Surrogate-model predictions

Im-3 IrAs3(110) on R-3 Ba2BiSbO6(11-20); ML-estimated r2SCAN+rVV10; ideal work of separation: 0.9 J m⁻²